Machine-learning estimates, not calculations

compound & theory & remark & work of separation [J/m²] \\
\hline
C2/m Nb₂Se(001) with a Fm3̄m Ir(100) overlayer & estimated r²SCAN+rVV10 & - & 2.96 \\
P4mm PbTiO3(100) on F-43m BN(100) & estimated r²SCAN+rVV10 & - & 2.94 \\
Pm3̄n Mo₃Ga(110) with a P4/mmm SrNb₄O₆(001) overlayer & estimated r²SCAN+rVV10 & - & 2.29 \\
P6₃/mmc V₂AlC(101̄0) with a P6₃/mmc Cr₂AlC(101̄0) overlayer & estimated r²SCAN+rVV10 & - & 5.05 \\
Im3̄m Ra(100) with a Pm3̄m MgPd(110) overlayer & estimated r²SCAN+rVV10 & - & 1.23 \\
P2/c ScTaO₄(110) with an I4/m Ti₅Te₄(100) overlayer & estimated r²SCAN+rVV10 & this method failed a lab check: work of separation & 0.78 \\
P63/mmc Zr(0001) on Pm-3m YMg(100) & estimated r²SCAN+rVV10 & - & 2.49 \\
P6₃mc AlN(101̄0) with a Pnma SrCaSi(001) overlayer & estimated r²SCAN+rVV10 & - & 1.43 \\
Fd3̄m LaPt₂(110) with a Pm3̄m NdHg(100) overlayer & estimated r²SCAN+rVV10 & - & 2.93 \\
P6̄m2 GaSe(0001) with a Cmce Ga(100) overlayer & estimated r²SCAN+rVV10 & this method failed a lab check: work of separation & 0.36 \\
Al₂O₃(100) (β-gallia structure) covered by Cu₃Au(111) & estimated r²SCAN+rVV10 & this method failed a lab check: a work of adhesion's change between two substrates & 0.61 \\
P63/mmc BaAgP(0001) on P-3m1 Pr2O3(0001) & estimated r²SCAN+rVV10 & - & 0.39 \\
R3̄m SrZrN₂(101̄4) with an Immm RbO(011) overlayer & estimated r²SCAN+rVV10 & - & 0.36 \\
Fd3̄m YPt₂(110) with a Pm3̄m TiTc(110) overlayer & estimated r²SCAN+rVV10 & - & 4.05 \\
I4/mmm Rb2HgO2(001) on Fm-3m K2Te(111) & estimated r²SCAN+rVV10 & - & 0.29 \\
P2₁3 OsSi(100) with a F4̄3m BP(110) overlayer & estimated r²SCAN+rVV10 & - & 2.89 \\
F-43m NiMnSb(100) on Fm-3m Cu(111) & estimated r²SCAN+rVV10 & - & 2.72 \\
P4₂/nmc HfO₂(100) with a Fm3̄m Pd(111) overlayer & estimated r²SCAN+rVV10 & this method failed a lab check: work of separation & 1.5 \\
P6/mmm NbAu₂(101̄1) with an I4/mcm Ta₂B(211) overlayer & estimated r²SCAN+rVV10 & - & 4.22 \\
I4₁md TaAs(103) with a P4/mmm NbIr(100) overlayer & estimated r²SCAN+rVV10 & - & 3.6 \\
Pm3̄m ScPt₃(111) with a P6₃/mmc Ti₂InN(0001) overlayer & estimated r²SCAN+rVV10 & - & 4.96 \\
R3̄ BaSnF₆(101̄0) with a R3̄c LaAlO₃(011̄2) overlayer & estimated r²SCAN+rVV10 & - & 0.86 \\
R3̄m KPrS₂(0001) with a Pmn2₁ Cu₂ZnSiS₄(010) overlayer & estimated r²SCAN+rVV10 & - & 0.27 \\
Ce(001) on Mg-ended KMgF3(001) (cubic perovskite structure) & estimated r²SCAN+rVV10 & this method failed a lab check: a work of adhesion's change between two substrates & 0.73 \\
Pnma K₂SO₄(100) with a P4/mmm TiAl(101) overlayer & estimated r²SCAN+rVV10 & this method failed a lab check: work of separation & 0.71 \\
Pm3̄n Mo₃Ge(100) with a Pm3̄n Mo₃Si(100) overlayer & estimated r²SCAN+rVV10 & - & 5.14 \\
R3̄m KHoS₂(101̄4) with a P4/mmm BaNb₄O₆(001) overlayer & estimated r²SCAN+rVV10 & this method failed a lab check: work of separation & 1.5 \\
P6/mmm ThNi2(10-11) on P42/mnm CoF2(100) & estimated r²SCAN+rVV10 & this method failed a lab check: work of separation & 1.89 \\
I4₁/amd TbPO₄(100) with a Pm3̄m CoAl(111) overlayer & estimated r²SCAN+rVV10 & this method failed a lab check: work of separation & 1.31 \\
F4̄3m SiGe(110) with a Pm3̄m HoMg(100) overlayer & estimated r²SCAN+rVV10 & this method failed a lab check: work of separation & 3 \\
R3̄ MgPSe₃(0001) with a Pm3̄m Pd₃Sn(111) overlayer & estimated r²SCAN+rVV10 & this method failed a lab check: work of separation & 0.63 \\
P6₃/mmc Zr(0001) with a P6/mmm YCu₅(112̄1) overlayer & estimated r²SCAN+rVV10 & - & 3.32 \\